All results below come from a machine-learned surrogate that estimates what the named method would give; none is a calculation or measurement. Some random noise has been added.

The surrogate DFT-HSE06 prediction for the pair binding energy (neutral pair from neutral constituents, positive = bound) of Sb on Si's site next to Sc on Si's site in diamond cubic Si (Fd-3m) is 1.8 eV.
With surrogate DFT-HSE06, the complex binding energy for neutral pair from neutral constituents (> 0 is attractive) for the (Agᵢ–As_Si) defect complex in silicon is about 0.3 eV.
The value we adopt for the surrogate DFT-HSE06 interstitial trapping energy (energy before capture minus energy after, neutral charge states throughout) of the complex formed when one chlorine atom in an interstitial position joins a cluster of three In substituted next to a vacancy in diamond cubic elemental silicon is 4.13 eV.
Our surrogate DFT-HSE06 estimate of the Eb (neutral defects, positive means attraction) for the Sr_Si-Fe_Si complex in elemental silicon-I is 2.0 eV.
The surrogate DFT-HSE06 total association energy (energy released when the vacancy and all dopants come together, all species neutral) for a vacancy decorated with two P and one Sb on adjacent substitutional sites in diamond cubic Si (Fd-3m) is 4.7 eV.
At the surrogate DFT-HSE06 level, the attachment energy (one extra neutral interstitial joining a neutral cluster, positive if bound) for the H_i defect held at a vacant site bordered by two In in substitutional positions in diamond cubic silicon (Fd-3m) is 2.6 eV.
Note that the surrogate DFT-HSE06 pair binding energy (positive = bound) for neutral defects for the La_{Si}-Zn_{Ge} associate in zincblende SiGe (ordered alloy) is 1.26 eV.
Surrogate DFT-HSE06 puts the binding energy of the added interstitial for oxygen at an interstitial site attached to a vacancy with two Si on neighbouring lattice sites in diamond-cubic Ge (Fd-3m) (remark: all defects neutral) at 3.6 eV.
The surrogate DFT-HSE06 prediction for the binding energy (energy cost of separating the pair) for neutral pair from neutral constituents of F on Si's site next to vanadium on Si's site in diamond cubic Si (Fd-3m) is 2.7 eV.
The surrogate DFT-HSE06 binding energy (positive if they attract) (between neutral defects) for antimony at the germanium position next to an interstitial niobium atom (Sb_Ge–Nb_i) in zinc blende Si0.5Ge0.5 (ordered alloy) is 0.58 eV.
Based on surrogate DFT-HSE06, the complex binding energy for neutral pair from neutral constituents (positive means attraction) for a Sc$_\text{i}$-Pd$_\text{i}$ pair in elemental silicon (Si) is estimated at 1.3 eV.
System: the (Sc_Si + W_i) complex in Si; functional: surrogate DFT-HSE06; pairing energy (neutral pair from neutral constituents, positive if bound): 2.27 eV.
Our surrogate DFT-HSE06 estimate of the incremental interstitial binding energy for a single hydrogen interstitial trapped by the vacancy-dopant cluster S3V in diamond-cubic Ge (Fd-3m) (remark: all defects neutral) is 2.3 eV.
The surrogate DFT-HSE06 result for the neutral-interstitial binding energy of interstitial scandium attached to the Ge4V cluster in Si (elemental silicon) is 3.0 eV.
For a complex of one vacancy and four N on adjoining lattice sites in diamond-cubic germanium (No. 227) after capturing an extra hydrogen atom between lattice sites, the surrogate DFT-HSE06 capture energy (drop in energy on adding one neutral interstitial to the neutral cluster) is 2.6 eV.
